ML estimates for real and hypothetical materials (not first-principles results).

| crystal | symmetry | case | method | remark | formation energy (charge +1, Fermi level at VBM) [eV] |
|---|---|---|---|---|---|
| magnesium germanide (Mg2Ge) | Fm-3m, cubic | Li_Mg defect, optimal growth conditions for forming the defect | ML-r²SCAN with HSE06 band edges | further charges may be stable | 1.17 |
| Cd3GeO5 | P4/nmm, tetragonal | O_i defect, optimal growth conditions for forming the defect | ML-r²SCAN with HSE06 band edges | further charges may be stable | 0.85 |
| Zn4O(AsO4)2 | P21/c, monoclinic | F_O defect, optimal growth conditions for forming the defect | ML-r²SCAN with HSE06 band edges | further charges may be stable | -2.06 |
| BiCu3Te3 | R-3, rhombohedral | H_i defect, optimal growth conditions for forming the defect | ML-r²SCAN+rVV10 with HSE06 band edges | further charges may be stable | 1.24 |
| KTmO2 | R-3m, rhombohedral | O_i defect, optimal growth conditions for forming the defect | ML-r²SCAN with HSE06 band edges | further charges may be stable | 1.47 |
| silicon carbide (SiC) | P3m1, trigonal | Al_Si defect, optimal growth conditions for forming the defect | ML-r²SCAN with HSE06 band edges | further charges may be stable | 1.99 |
| Ca2InAlS5 | Cmc21, orthorhombic | Si_Al defect, optimal growth conditions for forming the defect | ML-r²SCAN+rVV10 with HSE06 band edges | further charges may be stable | -1.20 |
| GaAlP2 | R3m | C on Ga's site, in the growth that favours it most | ML-r²SCAN with HSE06 band edges | further charges may be stable | 1.57 |
| scandium tantalate (ScTaO4) | P2/c, monoclinic | O_i defect, optimal growth conditions for forming the defect | ML-r²SCAN with HSE06 band edges | further charges may be stable | 1.75 |
| aluminum nitride (AlN) | P63mc, hexagonal | Si_Al defect, optimal growth conditions for forming the defect | ML-r²SCAN with HSE06 band edges | further charges may be stable | -3.15 |
| FRhSe | P213, cubic | H_i defect, optimal growth conditions for forming the defect | ML-r²SCAN with HSE06 band edges | further charges may be stable | 0.52 |
| magnesium arsenide (Mg3As2) | P-3m1, trigonal | Ga_Mg defect, optimal growth conditions for forming the defect | ML-r²SCAN+rVV10 with HSE06 band edges | further charges may be stable | -0.20 |
| BiScS3 | R3m, rhombohedral | Zr_Sc defect, optimal growth conditions for forming the defect | ML-r²SCAN+rVV10 with HSE06 band edges | further charges may be stable | -0.95 |
| ordered Ga1.75In0.25O3 | P-1, triclinic | V_Ga defect, optimal growth conditions for forming the defect | ML-r²SCAN with HSE06 band edges | further charges may be stable | 4.21 |
| Fr3OsH7 | Fmm2, orthorhombic | Sb_Os defect, optimal growth conditions for forming the defect | ML-r²SCAN with HSE06 band edges | further charges may be stable | -0.59 |
| Y6Bi17RhO36 | P1, triclinic | Mn_Rh defect, optimal growth conditions for forming the defect | ML-r²SCAN+rVV10 with HSE06 band edges | further charges may be stable | -1.06 |
| CdGeSbP | I212121, orthorhombic | In_Cd defect, optimal growth conditions for forming the defect | ML-r²SCAN with HSE06 band edges | further charges may be stable | -0.04 |
| Au3NbTe4 | P-43m, cubic | H_i defect, optimal growth conditions for forming the defect | ML-r²SCAN+rVV10 with HSE06 band edges | further charges may be stable | 1.53 |
| SrMg2S3 | P-3m1, trigonal | Cl_S defect, optimal growth conditions for forming the defect | ML-r²SCAN with HSE06 band edges | further charges may be stable | -2.43 |
| antifluorite beryllium carbide | - | B_C defect, optimal growth conditions for forming the defect | ML-r²SCAN with HSE06 band edges | further charges may be stable | 1.90 |
| BaGaAlTe4 | P4/nbm, tetragonal | Ge_Ga defect, optimal growth conditions for forming the defect | ML-r²SCAN+rVV10 with HSE06 band edges | further charges may be stable | -0.61 |
| Ba3GeO | Pnma | Sb on Ge's site, in the growth that favours it most | ML-r²SCAN+rVV10 with HSE06 band edges | further charges may be stable | -0.17 |
| SrLa2Te4 | Fd-3m, cubic | Te_i defect, optimal growth conditions for forming the defect | ML-r²SCAN with HSE06 band edges | further charges may be stable | 0.64 |
| AgBi2AlS5 | Cmc21, orthorhombic | H_i defect, optimal growth conditions for forming the defect | ML-r²SCAN with HSE06 band edges | further charges may be stable | -0.03 |
| CsLu(CO3)2 | C2/c, monoclinic | F_O defect, optimal growth conditions for forming the defect | ML-r²SCAN with HSE06 band edges | further charges may be stable | -1.13 |
| ordered Mg0.5Zn0.5Se | R3m, rhombohedral | H_i defect, optimal growth conditions for forming the defect | ML-r²SCAN+rVV10 with HSE06 band edges | further charges may be stable | 0.49 |
| Ti2Ni2GaSb | I-42d, tetragonal | H_i defect, optimal growth conditions for forming the defect | ML-r²SCAN with HSE06 band edges | further charges may be stable | 0.50 |
| DyBi2O4Br | P4/mmm, tetragonal | Br_O defect, optimal growth conditions for forming the defect | ML-r²SCAN with HSE06 band edges | further charges may be stable | 1.03 |
| BeP | P42/mnm | F on P's site, in the growth that favours it most | ML-r²SCAN with HSE06 band edges | further charges may be stable | 2.19 |
| ordered Ga0.25Al1.75O3 | R-3, rhombohedral | Dy_Ga defect, optimal growth conditions for forming the defect | ML-r²SCAN with HSE06 band edges | further charges may be stable | 1.47 |
| beryllium telluride (BeTe) | F-43m, cubic | Te_Be defect, optimal growth conditions for forming the defect | ML-r²SCAN+rVV10 with HSE06 band edges | further charges may be stable | 2.12 |
| Li5InS4 | P21/m, monoclinic | In_i defect, optimal growth conditions for forming the defect | ML-r²SCAN+rVV10 with HSE06 band edges | further charges may be stable | 0.30 |